Surrogate-model predictions

{"formula": "4H-CSi", "case": "nitrogen at the carbon position neighboring interstitial copper", "xc": "ML-predicted HSE", "binding energy (positive if they attract) (Fermi level at the conduction band's bottom) [eV]": 1.1}